Estimates, from a fitted model

For each compound: ML-estimated band gap [eV]; ML-estimated hardness [gigapascals]
HZr1.8Sc0.2N3: 2.3, 13.0
Ga2Ag4CdW2O12: 2.8, 4.94
Hg9Tl2ZrK6S15: 2.1, 0.89
CeKTe2: 2.0, 1.20
Al5KTe8: 2.2, 2.01
Cs2AgBiBr1.75I4.25: 2.0, 0.69
Al1.3Rh0.7O3: 2.8, 18.5
ZrNF (P21/c): 3.2, 11.0
CuSb0.98Y0.02Te2: 0.55, 1.40
Tl2Zn3Sb4: 0.40, 2.06
Cu2Zn0.51Cd0.49SnS4: 1.4, 2.81
Lu0.9Dy0.1VO4: 3.7, 7.4
Bi2TaKF12: 4.8, 1.81
LaCu2SbSe4: 1.2, 2.08
Cs3Er3OsS11Zn3: 1.7, 2.70
WNb3CsO11: 3.2, 6.4
Sc2TmBaRbS6: 2.4, 3.17
Os2Ba7O7: 1.3, 4.15
Cu7AuClO5: 1.8, 2.61
K1.6Sr0.998Ce0.001PO3.401: 5.9, 2.88
Co2Ba3Cl2O5: 1.8, 3.64
EuCu2SnS0.6Se3.4: 1.6, 2.11
Na7NbN4: 2.1, 3.48
FeZr2O5 (Cmcm): 2.3, 8.3
Ce0.82Gd0.18O2: 3.1, 8.8
AlHgLa3S7: 2.7, 3.76
Ga4CdP4S: 2.2, 6.5
PbC3N4H5S: 3.2, 1.17
CrPO2: 1.8, 8.7
Sr2Co0.6Fe0.4Te0.89O6: 2.7, 7.1
Cd3N2: 0.41, 3.73
CoI1.94Br0.06: 3.4, 1.19